{"formula": "orthorhombic AlGa₂Pt", "sg": "Cmcm", "xc": "ML-r2SCAN", "shear modulus [GPa]": 44.7}
{"formula": "tetragonal YCd₄O₅", "sg": "I4/m", "xc": "ML-PBEsol", "shear modulus [GPa]": 48.8}